## SrCaSi(001) [Pnma] grown on Cu₂ZnSiS₄(010) [Pmn2₁]
ML-r2SCAN+rVV10 results
remark: this method failed a lab check
work of separation: 0.98 J/m²

## Al₃PdRh₂ [#123]
ML-DFT (r2SCAN) results
predicted band gap: 0.00 eV

## C₁₄H₁₄ClN₃O [#2]
ML-DFT (r2SCAN) results
remark: without LO-TO splitting
highest zone-center phonon: 3197 cm⁻¹

## amorphous Zr55Zn39Mo6 oxide
ML-r2SCAN+rVV10 results
remark: a learned potential made the glass
formation energy: -2.94 eV/atom

## ScKSb₂(100) slab [#63]
ML-r2SCAN+rVV10 results
work function: 3.20 eV

## non-crystalline ZrCH (atomic ratio Zr:C:H = 46:35:19, mass density 2.317 g cm⁻³)
ML-r2SCAN+rVV10 results
remark: a learned potential made the glass
Young's modulus: 159 GPa

## c-BN(001) with a Ti₂Ga overlayer
ML-r2SCAN with HSE06 band edges results
remark: this method failed a lab check
electron barrier: 2.94 eV

## InGeSiAs [I212121]
ML-GW (G0W0 from r2SCAN) results
predicted band gap: 0.95 eV

## Sm3CdGaS7 [P63], (11-20) surface, from the bulk band edges
ML-hybrid DFT (HSE06) results
remark: 4f levels left out
ionization energy: 5.13 eV

## SnY₂Ti₅(113) slab [#69]
ML-DFT (r2SCAN) results
surface energy: 1.41 J/m²

## InGaSiF6 [P3m1], S on F's site
ML-hybrid DFT (HSE06) results
remark: further charges may be stable
transition level above valence band (+1/0): 1.42 eV

## Fe₄Be₁₆Rh₃Hf [#14]
ML-DFT (r2SCAN) results
phonon-limited resistivity at 300 K: 39.7 μΩ cm